Wherever a method is named below, the value is a machine-learned estimate of what it would give, not a calculation or measurement. Some random noise has been added.

Note on the nearest-neighbour pair of the B interstitial and an interstitial N atom in germanium: defect-pair binding energy (all species neutral, positive for attraction) with surrogate HSE06 is 3.38 eV.
System: the first-neighbour pair formed by one Ti atom adsorbed on the sheet and one Zn atom adsorbed on the sheet in monolayer MoTe2; functional: surrogate HSE06; pair dissociation energy (energy needed to split the neutral pair into isolated neutral defects): 1.5 eV.
In this work, the work of separation (relaxed separated slabs minus the joined interface, per unit area, with the impurity on its preferred side) for Bi(0001) deposited over 10.0 atoms/nm² of O on Mo-ended cubic perovskite-type SrMoO3(001) (remark: not checked against measurements) at the surrogate r2SCAN level is 0.6 J/m2.
If you need the defect-pair binding energy for the nearest-neighbour configuration of Co occupying one Si site and substitutional B in silicon (remark: all defects neutral), surrogate HSE06 gives 0.5 eV.
Our surrogate HSE06 estimate of the binding energy for monolayer WSe2 with Si on the Se sublattice sitting right next to one In atom in place of a host W atom (remark: all defects neutral) is 0.92 eV.
Surrogate r2SCAN predicts the energy of segregation (dopant at the optimal interface site minus dopant in the semiconductor) for Te on the Si sublattice where amorphous Al0.6Hf0.4O1.7 meets SiGe(001) (remark: an idealized interface; a learned potential made the glass) to be -0.6 eV.
